Learned estimates of DFT results for possibly hypothetical materials.

Formula  Theory  Valence offset (film less substrate) [eV]
P42/mnm ZnF2(110) on Fm-3m BaSe(100)  ML-r²SCAN+rVV10 with HSE06 band edges  -4.0